crystal & symmetry & theory & εs \\
\hline
Ba4Cr3O10 & I4/mmm & ML-r2SCAN+U and HSE06 & 30.9 \\
CaCeO3 & Imma & ML-r²SCAN & 27.7 \\
Cd2HBr5 & C2 & ML-r2SCANh & 7.3 \\
InSbO3 & C2 & ML-r2SCAN+U and HSE06 & 11.6 \\